Estimates, from a fitted model

In addition, the ML-estimated band gap of Cd$_{0.78}$Zn$_{0.22}$Te (F-43m) is 1.5 eV.